Rough figures, taken from calculations and perturbed at random

formula	symmetry	case	theory	remark	result
wurtzite ZnO	-	N_O substitutional defect and Mg occupying one Zn site on neighbouring sites	approximate HSE06	the host may rearrange around Mg_Zn–N_O(+3); the host may rearrange around N_O(+3)	fixed-charge binding energy for Mg_Zn(0) + N_O(+3) → Mg_Zn–N_O(+3) -0.15 eV
diamond-cubic Ge	Fd-3m	1NN complex of C at a site normally held by Ge with an extra Li atom between lattice sites	approximate HSE06	-	binding energy (positive if they attract) (between neutral defects) -0.17 eV
rutile TiO2	-	+1 state of Na_i	approximate HSE06	-	rate-limiting migration barrier (along [0 0 1]) 0.29 eV
La2O3	-	interstitial Cl in the -1 charge state, hexagonal	approximate HSE06	In r2SCAN a form with the displaced host atom further from the guest, or the host further rearranged, lies up to 0.4 eV below the lowest compact form	activation energy for migration (within the (0 0 1) plane) 0.51 eV
wurtzite GaN	-	S-on-N substitution and Si occupying one Ga site side by side	approximate HSE06	-	complex binding energy, S_N(+1) + Si_Ga(+1) → S_N–Si_Ga(+2) -0.56 eV
wurtzite BeO	P63mc	Li on Be's site	approximate HSE06	-	thermodynamic charge transition level (+1/0) from the valence band 0.41 eV
bulk 2H-MoS2	-	Se substituting for S as a nearest neighbour of the Ti-on-Mo substitution	approximate HSE06	-	-1/-2 level, VBM-referenced 0.39 eV
silicon	-	Pt_Si-Sn_Si pair	approximate HSE06	-	transition level above valence band (0/-1) 1.13 eV